Machine-learning estimates, not calculations

Formula & Method & Remark & Work of separation [J m⁻²] \\
\hline
bcc W(110)/hcp Tl(10-10) & ML-predicted r2SCAN+rVV10 & - & 2.12 \\
fcc Ag(111)/cubic ZrIr3(100) & ML-predicted r2SCAN+rVV10 & - & 3.15 \\
stannite Cu2CdGeTe4(001)/β-BeO2H2(011) & ML-predicted r2SCAN+rVV10 & - & 0.25 \\
hexagonal LiPd(10-10)/ilmenite-type CaSnO3(10-14) & ML-predicted r2SCAN+rVV10 & this method failed a lab check: work of separation & 1.64 \\